Estimates, from a fitted model

# ML-estimated static dielectric constant ε(0); ML-estimated linear thermal expansion coefficient [10⁻⁶ K⁻¹]; ML-estimated volume per atom [Å³/atom]; ML-estimated Debye characteristic temperature [K]
Na2Mo2O7 (P-1): 9 20.5 13.96 338
Sr3Ce2Lu4O12: 20 9.6 14.70 383
Rb2LaMn2As3O12: 10 13.0 15.27 337
Sr3Hf2O7 (Cmcm): 24 8.8 14.49 463
NaMgVO4: 8 13.3 11.96 550
CaMo0.02W0.98O4: 11 13.1 12.94 340
CuH3NO5: 5.2 23.2 9.92 308
Sr0.9Fe0.1O: 15 13.0 16.77 403
Ca2SiBr2O3 (I4): 7.8 18.6 18.71 307
As3Rb: 9 30.7 32.9 151
BaSi2H2O4: 6.8 16.4 14.06 356
Ho6Mg9Zn2O20: 14 10.3 11.50 519
BaInGaO4: 13 8.7 15.44 345
Gd2HgO4: 14 9.2 15.62 268
Sm0.3Tb0.7VTaO6: 23 6.3 12.48 423
Ca2TiSnGe2O10: 27 7.6 12.48 457
Ba3ZnP2O9: 12 13.5 14.31 362
NaSr3Zr3NbO12: 36 9.2 13.65 496
CsSr3Ni2F11: 7.7 18.8 15.33 339
YSb3O9: 14 6.1 12.31 485
BaLu2ZnO5: 17 12.1 13.46 370
HoZnB5O10: 8 5.6 8.94 697
Ba0.43Sr0.57TiO3: 652 10.2 12.31 473
Al2AgF7: 6.0 12.7 11.79 434